Values estimated by a neural network for materials that may not exist (not calculations).

| compound | symmetry | method | unscreened plasma energy of free electrons [eV] |
|---|---|---|---|
| La2In6AuB | I4mm, no. 107 | ML-DFT-r2SCAN | 2.8 |
| LaZrAs2 | R-3m | ML-DFT-r2SCAN | 4.3 |
| Ca2PtAu | Amm2, no. 38 | ML-DFT-r2SCAN | 4.4 |
| LaTmTe2 | R-3m, no. 166 | ML-r2SCAN+rVV10 | 5.1 |
| Fe2Co12P7 | P-6, no. 174 | ML-DFT-r2SCAN | 1.6 |
| AlTa2 | I4/mmm, no. 139 | ML-DFT-r2SCAN | 4.6 |
| SrPt4Si2 | Cmmm, no. 65 | ML-DFT-r2SCAN | 4.4 |
| Ir2AuGa4 | R-3m, no. 166 | ML-DFT-r2SCAN | 5.8 |
| MgRh5Bi3 | P63/mcm, no. 193 | ML-DFT-r2SCAN | 2.9 |
| W2CoPd | P4/mmm, no. 123 | ML-DFT-r2SCAN | 5.1 |
| Sc4Ag3Ga | P4/mmm, no. 123 | ML-DFT-r2SCAN | 4.1 |
| Ga6FeAl2 | P-62m, no. 189 | ML-DFT-r2SCAN | 5.0 |
| Co4Ta | I4/m, no. 87 | ML-DFT-r2SCAN | 4.2 |
| Sc20InCo7Ag4 | I4/mcm, no. 140 | ML-DFT-r2SCAN | 1.5 |
| Zr3Ir8Bi | R3m | ML-DFT-r2SCAN | 2.5 |
| HfAlW2 | F-43m, no. 216 | ML-DFT-r2SCAN | 4.5 |
| La2Pd3ZnBi4 | P-4m2 | ML-DFT-r2SCAN | 3.2 |
| Ti4BC2 | Cmcm, no. 63 | ML-DFT-r2SCAN | 2.9 |
| Fe3Co2Ir3 | R-3m, no. 166 | ML-DFT-r2SCAN | 5.3 |
| Hf2V2Si3 | C2/m | ML-DFT-r2SCAN | 2.3 |
| ZrNb4HgIr5Pd | Pmmm, no. 47 | ML-DFT-r2SCAN | 4.1 |
| CaNa3Ru2 | P4/mmm, no. 123 | ML-DFT-r2SCAN | 4.0 |
| Nb5GaGe3 | P63/mcm | ML-DFT-r2SCAN | 3.0 |
| La2AgAl2 | C2/m, no. 12 | ML-DFT-r2SCAN | 2.4 |
| YZr6AlZn2Pd8 | P1, no. 1 | ML-DFT-r2SCAN | 2.3 |
| Zr2AgIn | P4/mmm, no. 123 | ML-DFT-r2SCAN | 4.5 |
| CaMg6Zn6 | P6/mmm, no. 191 | ML-DFT-r2SCAN | 5.3 |
| Sr2Au3In5 | Pmm2 | ML-DFT-r2SCAN | 4.5 |
| Ba2PtSb2 | C2/m, no. 12 | ML-r2SCAN+rVV10 | 2.2 |
| Hf6CuZn5 | Immm, no. 71 | ML-DFT-r2SCAN | 2.9 |
| Hf6RhSc | I4/mmm, no. 139 | ML-DFT-r2SCAN | 3.3 |
| SiPd2Ir2 | Pmmn, no. 59 | ML-DFT-r2SCAN | 4.3 |